# Values estimated by a neural network for materials that may not exist (not calculations)

Crystal & Space group & Case & Method & Remark & Result \\
\hline
Sr2Au2Sn & P4/mbm & (111) surface & ML-r2SCAN+rVV10 & - & vacuum work function 3.05 eV \\
In0.6875Ga0.3125P/AlP on GaAs(001) & - & - & ML-HSE06 + SOC & this method failed a lab check & valence band offset of In$_{0.6875}$Ga$_{0.3125}$P with respect to AlP 0.48 eV \\
BaRh2B2 & Fddd & (010) surface & ML-r²SCAN & - & specific surface energy 1.36 J/m^2 \\
Pt$_{7}$Si & I$\bar{4}$2m & - & ML-r²SCAN & - & estimated bandgap 0.00 eV \\